# Values estimated by a neural network (not first-principles results)

ML-DFT (r2SCAN) predicts that Mg4PdAu in I422 has a 33 component of the elastic stiffness tensor in Voigt notation of 118 GPa. ML-r²SCAN+rVV10 predicts that Y<sub>8</sub>GeBi<sub>3</sub>Te<sub>4</sub> in R-3m, No. 166 has a 33 component of the elastic stiffness tensor in Voigt notation of 97 GPa. ML-r²SCAN+U predicts that SnMg2(P2O7)2 in C2/c has a 33 component of the elastic stiffness tensor in Voigt notation of 156 GPa. ML-DFT (r2SCAN) predicts that Cu<sub>2</sub>RhO<sub>6</sub>Se in C2/c, No. 15 has a 33 component of the elastic stiffness tensor in Voigt notation of 214 GPa. ML-r²SCAN+U+rVV10 gives V<sub>3</sub>ZnO<sub>10</sub> in P1, No. 1 a 33 component of the elastic stiffness tensor in Voigt notation of 57 GPa. ML-DFT (r2SCAN) gives Bi<sub>4</sub>Be<sub>5</sub>Mg<sub>15</sub>Lu<sub>18</sub>Dy<sub>6</sub> in Cmmm, No. 65 a 33 component of the elastic stiffness tensor in Voigt notation of 82 GPa. ML-DFT (r2SCAN) predicts that KLiGaAs in P2/c has a 33 component of the elastic stiffness tensor in Voigt notation of 53 GPa. ML-DFT (r2SCAN) predicts that VYCa<sub>2</sub>O<sub>6</sub> in C2/m, No. 12 has a 33 component of the elastic stiffness tensor in Voigt notation of 263 GPa. ML-DFT (r2SCAN) gives CrYBa<sub>2</sub>O<sub>6</sub> in P2<sub>1</sub>/c, No. 14 a 33 component of the elastic stiffness tensor in Voigt notation of 233 GPa. ML-r²SCAN+U gives PbZnCdO<sub>4</sub> in Imma, No. 74 a 33 component of the elastic stiffness tensor in Voigt notation of 167 GPa. ML-r²SCAN+U predicts that SrMnC<sub>2</sub>O<sub>6</sub> in R32, No. 155 has a 33 component of the elastic stiffness tensor in Voigt notation of 95 GPa. ML-r²SCAN+rVV10 and r²SCAN predicts that SnAl<sub>4</sub>Sb<sub>2</sub>Se in I-42m, No. 121 has a 33 component of the elastic stiffness tensor in Voigt notation of 79 GPa. ML-r²SCAN+rVV10 and r²SCAN gives In<sub>3</sub>Tl<sub>2</sub>Mg<sub>4</sub>LiTe<sub>12</sub> in I-4, No. 82 a 33 component of the elastic stiffness tensor in Voigt notation of 41 GPa. ML-DFT (r2SCAN) gives Au<sub>3</sub>Cu<sub>4</sub>Ge in Pmm2, No. 25 a 33 component of the elastic stiffness tensor in Voigt notation of 176 GPa. ML-DFT (r2SCAN) predicts that Mg2Rh3 in C2/m has a 33 component of the elastic stiffness tensor in Voigt notation of 246 GPa. ML-DFT (r2SCAN) gives low-temperature argyrodite Cu<sub>8</sub>GeS<sub>6</sub> a 33 component of the elastic stiffness tensor in Voigt notation of 114 GPa. ML-DFT (r2SCAN) predicts that Ga<sub>7</sub>TlSe<sub>12</sub> in Pmm2, No. 25 has a 33 component of the elastic stiffness tensor in Voigt notation of 47 GPa. ML-r²SCAN+rVV10 predicts that AgSr<sub>2</sub>P<sub>2</sub> in Cmcm, No. 63 has a 33 component of the elastic stiffness tensor in Voigt notation of 91 GPa. ML-r²SCAN+rVV10 predicts that Li2Ge2Se in Pmma has a 33 component of the elastic stiffness tensor in Voigt notation of 84 GPa. ML-DFT (r2SCAN) gives Al<sub>2</sub>GaZn<sub>8</sub> in C2/m, No. 12 a 33 component of the elastic stiffness tensor in Voigt notation of 123 GPa. ML-DFT (r2SCAN) predicts that Zn<sub>2</sub>NiY<sub>8</sub> in C2/m, No. 12 has a 33 component of the elastic stiffness tensor in Voigt notation of 79 GPa. ML-DFT (r2SCAN) predicts that Yb2SnGe in Amm2 has a 33 component of the elastic stiffness tensor in Voigt notation of 105 GPa. ML-r²SCAN+rVV10 gives Gd3BiS in P-1 a 33 component of the elastic stiffness tensor in Voigt notation of 105 GPa. ML-DFT (r2SCAN) gives Au<sub>3</sub>Pt<sub>3</sub>Ni<sub>2</sub>Be<sub>24</sub> in P-6, No. 174 a 33 component of the elastic stiffness tensor in Voigt notation of 301 GPa. ML-r²SCAN+rVV10 gives W<sub>4</sub>NiZn<sub>3</sub>Se<sub>8</sub>S<sub>8</sub> in C2/m, No. 12 a 33 component of the elastic stiffness tensor in Voigt notation of 66 GPa. ML-DFT (r2SCAN) predicts that BiMgCa<sub>2</sub>O<sub>6</sub> in R-3m, No. 166 has a 33 component of the elastic stiffness tensor in Voigt notation of 162 GPa. ML-DFT (r2SCAN) predicts that Al<sub>2</sub>GaTa in I4/mmm, No. 139 has a 33 component of the elastic stiffness tensor in Voigt notation of 306 GPa. ML-DFT (r2SCAN) predicts that Y<sub>4</sub>TeSeO<sub>2</sub> in P2/m, No. 10 has a 33 component of the elastic stiffness tensor in Voigt notation of 149 GPa. ML-DFT (r2SCAN) gives Rh3O in P6322 a 33 component of the elastic stiffness tensor in Voigt notation of 382 GPa. ML-DFT (r2SCAN) predicts that La<sub>5</sub>Ag<sub>3</sub>O<sub>9</sub> in P2<sub>1</sub>2<sub>1</sub>2<sub>1</sub>, No. 19 has a 33 component of the elastic stiffness tensor in Voigt notation of 156 GPa. ML-r²SCAN+U gives CoMn<sub>3</sub>Cs<sub>2</sub>F<sub>12</sub> in P2<sub>1</sub>/c, No. 14 a 33 component of the elastic stiffness tensor in Voigt notation of 78 GPa. ML-DFT (r2SCAN) predicts that RuCu<sub>12</sub>Zn<sub>2</sub>Al<sub>9</sub> in Cmmm, No. 65 has a 33 component of the elastic stiffness tensor in Voigt notation of 199 GPa.